Crystal; Symmetry; System; Functional; Defect formation energy [eV]
ordered In0.125Ga0.875As; #3; neutral Ga vacancy defect, Ga-rich; ML-r2SCAN+rVV10; 3.50
CaRhH3; Pm-3m; neutral Ca vacancy, Ca-rich; ML-r2SCAN; 3.37
Pd6Ag5Sn; #10; neutral Ag vacancy defect, Ag-rich; ML-r2SCAN; 1.11
FeO2; #141; neutral O vacancy defect, O-rich; ML-r2SCAN; 0.99
Li3Zn7; #229; neutral Zn vacancy defect, Zn-rich; ML-r2SCAN; 0.52
ordered GdAs0.25P0.75; #215; neutral Gd vacancy defect, Gd-rich; ML-r2SCAN+rVV10; 6.60
KBaMn3As3; P4/nmm; neutral Mn vacancy, Mn-rich; ML-r2SCAN+rVV10; 1.52
LiPtCd; #187; neutral Pt vacancy defect, Pt-rich; ML-r2SCAN; 1.20
Zr5Au3C; #193; neutral C vacancy defect, C-rich; ML-r2SCAN; 1.72
NiCoBO4; #62; neutral O vacancy defect, O-rich; ML-r2SCAN+U; 4.46
Sc10Ga6Ru8C3; #115; neutral Sc vacancy defect, Sc-rich; ML-r2SCAN; 2.82
Ag2FeSnTeSe3; #8; neutral Ag vacancy defect, Ag-rich; ML-r2SCAN+rVV10; 0.28